Surrogate-model predictions

According to surrogate HSE06, a missing Hf atom beside As at an O site in polar orthorhombic HfO2 (remark: shallow levels aren't counted) has a thermodynamic charge transition level (-3/-5) from the valence band of 3.73 eV.

According to surrogate HSE06, the first-neighbour pair formed by a single K atom replacing B and substitutional C on the N site in cubic BN (remark: shallow levels aren't counted) has a E(+1/0) − E_VBM of 1.4 eV.

At the ML-estimated HSE06 level, a nearest-neighbor pair of Na substituting for Zr and In replacing a Hf atom in HfZrO4 (Pc) (an ordered alloy) (remark: shallow levels aren't counted) shows a 0/-1 charge-state transition energy above the VBM of 0.98 eV.

According to surrogate HSE06, C on Ge's site next to vanadium (V, which isn't a vacancy) on Ge's site in diamond-cubic Ge (Fd-3m) (remark: shallow levels aren't counted) has a (1-/1+) CTL above the VBM of 0.21 eV.

According to ML-predicted HSE06, one H atom in an interstitial position adjacent to the Sr-on-Si substitution in quartz (SiO2) (P3221) (remark: shallow levels aren't counted) has a -1/-3 ionization level above the VBM of 7.52 eV.

At the ML-estimated HSE06 level, Ca on Al's site next to interstitial N in 2H-AlN (remark: shallow levels aren't counted) shows a +2/+1 charge-state transition energy above the VBM of 1.05 eV.

According to ML-estimated HSE06, Mo on the La sublattice with the Zr-on-La substitution as its nearest neighbour in hexagonal La2O3 (remark: shallow levels aren't counted) has a ε(+1/0) − E_V of 4.2 eV.

At the ML-HSE06 level, the Be_In-Mn_Ga pair in InGaZnO4 (P2/m) (an ordered alloy) (remark: shallow levels aren't counted) shows a position of the 0/-1 level above the VBM of 1.55 eV.

According to ML-predicted HSE06, interstitial Co next to interstitial O in cubic In2O3 (remark: shallow levels aren't counted) has a ε(+2/+1) − E_V of 1.31 eV.

According to ML-HSE06, the nearest-neighbour pair of interstitial Mn and substitutional Mg on the Ga site in β-Ga2O3 (remark: shallow levels aren't counted) has a position of the +1/0 level above the VBM of 3.13 eV.

According to estimated HSE06, Re on the C sublattice immediately neighbouring Ag at a site normally held by C in diamond (remark: shallow levels aren't counted) has a ε(0/-1) referenced to the valence band edge of 3.35 eV.

At the surrogate HSE06 level, an interstitial Mn atom adjacent to Fe occupying one Si site in diamond cubic Si (Fd-3m) (remark: shallow levels aren't counted) shows a +2/+1 level relative to the VBM of 0.34 eV.

According to ML-predicted HSE06, the Mg-on-Zr substitution and Mo on the Zr sublattice side by side in monoclinic ZrO2 (remark: shallow levels aren't counted) has a ε(0/-1) above the valence band maximum of 3.18 eV.

According to estimated HSE06, substitutional Re on the W site immediately neighbouring Ni at an interstitial site in 2H-WS2 (P63/mmc) (remark: shallow levels aren't counted) has a location of ε(0/-1) above the valence band edge of 1.43 eV.

At the surrogate HSE06 level, Na on Zn's site next to interstitial N in zinc-blende ZnSe (remark: shallow levels aren't counted) shows a ε(0/-1) above the valence band maximum of 1.04 eV.

At the surrogate HSE06 level, a nearest-neighbor pair of a vacant Sb site and Al in place of one Ga atom in zinc-blende GaSb (remark: shallow levels aren't counted) shows a transition level above valence band (+1/-1) of 0.37 eV.

According to ML-predicted HSE06, Be on Si's site next to Ca on Si's site in Si2N2O (Cmc21) (remark: shallow levels aren't counted) has a transition level for -1/-2 relative to the VBM of 2.34 eV.

According to ML-predicted HSE06, the S_O-Ta_Y pair in cubic Y2O3 (Ia-3) (remark: shallow levels aren't counted) has a +6/+4 thermodynamic level (from VBM) of 0.56 eV.

At the ML-estimated HSE06 level, As occupying one Si site and substitutional Ag on the C site side by side in 4H-SiC (P63mc) (remark: shallow levels aren't counted) shows a transition level above valence band (+1/0) of 0.92 eV.

According to ML-HSE06, the P-on-Si substitution and substitutional Ag on the Si site side by side in zircon-type HfSiO4 (remark: shallow levels aren't counted) has a -4/-6 ionization level above the VBM of 7.22 eV.

According to ML-DFT-HSE06, the vanadium interstitial complexed with a barium-for-aluminum substitution in sapphire (Al$_2$O$_3$) (remark: shallow levels aren't counted) has a transition level above valence band (+2/+1) of 2.91 eV.

According to estimated HSE06, a vacancy on the scandium site next to interstitial beryllium in C-type Sc2O3 (remark: shallow levels aren't counted) has a +1/-1 ionization level above the VBM of 1.13 eV.

At the ML-HSE06 level, an interstitial Cr atom paired with Se on the P sublattice at nearest-neighbour distance in zinc-blende InP (F-43m) (remark: shallow levels aren't counted) shows a thermodynamic +2/+1 level above the valence band of 0.63 eV.

According to estimated HSE06, the V_As defect and a single Na atom replacing Ga side by side in zinc-blende GaAs (F-43m) (remark: shallow levels aren't counted) has a ε(+1/-1) above the valence band maximum of 0.47 eV.

At the ML-predicted hybrid DFT (HSE06) level, the vanadium interstitial paired with Cl replacing O in ZnO (zinc oxide) (remark: shallow levels aren't counted) shows a transition level ε(3+/2+) measured from the VBM of 1.42 eV.

According to ML-estimated HSE06, Na at a site normally held by La adjacent to one Y atom in place of a host Al atom in rhombohedral perovskite LaAlO3 (remark: shallow levels aren't counted) has a E(+1/0) − E_VBM of 0.36 eV.

According to surrogate HSE06, a single Fe atom replacing Ti directly beside an extra Li atom between lattice sites in tetragonal SrTiO3 (I4/mcm) (remark: shallow levels aren't counted) has a location of ε(+3/+2) above the valence band edge of 0.37 eV.

At the ML-HSE06 level, the Mg_Mo-Ta_Mo pair in molybdenite (MoS2) (P63/mmc) (remark: shallow levels aren't counted) shows a ε(-2/-3) referenced to the valence band edge of 1.18 eV.

According to ML-estimated HSE06, substitutional As on the W sublattice paired with Ta substituting for W in bulk 2H-WSe2 (remark: shallow levels aren't counted) has a transition level above valence band (0/-1) of 0.53 eV.